Calculated results with some random noise added

## wurtzite GaN, complex of C substituting for Ga and a F atom at an interstitial site
approximate HSE06 results
remark: C_Ga–F_i can rearrange into a lower defect; F_i can rearrange into a lower defect
binding energy for C_Ga(+1) + F_i(-1) → C_Ga–F_i(0): 1.73 eV

## alpha-quartz SiO2 in P3221, Hf on the Si sublattice and the O_i defect side by side
approximate HSE06 results
binding energy evaluated at mid-gap: 0.55 eV